At the ML-DD-RSH-CAM level, an yttrium monovacancy (VY) in rhombohedral Y2ScO3(OH)Se (space group No. 166) (remark: further charges may be stable) shows a (0/+1) charge transition level above the VBM of 0.57 eV.

According to ML-HSE06, monoclinic InGa2P3 (space group No. 9) has a predicted band gap of 2.12 eV.

According to ML-r2SCAN, trigonal Zr2LaPd3Al2 (space group No. 156) has a ΔHf of -0.77 eV/atom.

According to ML-r²SCAN+rVV10, double-layer Sr2CuO2Br2 (remark: this method failed a lab check) has an ideal work of separation of 0.297 J m-2.

According to ML-r2SCAN, orthorhombic BaH2 has an isotopically pure average lattice thermal conductivity at 300 K (r2SCAN, BTE) of 5.6 W m-1 K-1.

According to an ML model of a dielectric-dependent hybrid + spin-orbit coupling, SrSnO3/SrHf0.75Sn0.25O3 on SrHf0.75Sn0.25O3(001) (remark: this method failed a lab check) has a conduction band discontinuity ΔEc (positive if higher in SrHf0.75Sn0.25O3) of 2.55 eV.

According to ML-r²SCAN+rVV10 with HSE06 band edges, the Nb2O5(100) [C2/c]/Cu3AsS4(110) [Pmn21] heterojunction has a valence band discontinuity ΔEv (positive if higher in Nb2O5) of -2.98 eV.

At the ML-HSE06 level, tetragonal SnTi3O8 (space group No. 115) shows a ΔHf of -2.76 eV/atom.